Surrogate-model predictions:

- Mg5Al2Ge2N8 (Pbcn): ML-r²SCAN electron effective mass 0.3 m_e
- K6TeO6 (R-3): ML-r²SCAN electronic permittivity 2.8
- RbKCoO3 (P21/m), (10-1) facet: ML-r²SCAN ionization potential 3.3 eV
- Zn3Ti (P4/nmm), (001) facet: ML-RPBE adsorption energy of S by RPBE -1.1 eV